Rb2LiAlAs2 (space group Ima2) by ML-r²SCAN+rVV10 => m_e*[001] 0.24 m₀
CsKRb2Zn4Cl12 (space group Cm) by ML-r²SCAN+rVV10 => m_e*[001] 0.5 m₀
GdBiO3 (space group P42/m) by ML-r²SCAN => m_e*[001] 0.7 m₀
La2O3 (space group P-3m1) by ML-r²SCAN => m_e*[001] 1.4 m₀